Rough figures, taken from calculations and perturbed at random

| formula | symmetry | system | theory | remark | hopping barrier for long-range diffusion (in all three dimensions) [eV] |
|---|---|---|---|---|---|
| GaP | F-43m | Mg_Ga–V_Ga complex [-4], zinc-blende | approximate r2SCAN | The guest and the vacancy have formal charges of one sign, so they may repel, and be kept together only by the definition; In r2SCAN a form with the empty site further from the guest, or the host further rearranged, lies up to 0.3 eV below the lowest compact form; The r2SCAN search in 216 sites also met a path whose top is at only about 1.8 eV | 2.05 |